# Predictions of a model fitted to DFT for real and hypothetical materials (not calculations)

When NiBiSb2 (P2/m) is calculated with ML-r²SCAN, the enthalpy of formation is -0.06 eV atom⁻¹. When TaNbRuPt (Pmmm) is calculated with ML-r²SCAN, the enthalpy of formation is -0.49 eV atom⁻¹.